Estimates, from a fitted model

Columns: ML-estimated band gap [eV]; ML-estimated Young modulus [GPa]; ML-estimated average atomic volume [Å^3]
Fe0.97Nd0.03Sb2Te is 0.29, 88, 24
Cs2SnN2 is 1.84, 36.5, 26
Sn0.024Ge0.9Si0.06Sb0.016 is 0.63, 104, 23
NaGa(GeSe3)2 is 2.44, 36.3, 26
Cs6GaF9 is 8.09, 25.5, 23
Ga1.19Sb0.81Se0.15 is 0.67, 76, 27
CdCu2GeSe3.67S0.33 is 1.33, 63, 23
Li3PS3Te is 2.76, 31.2, 22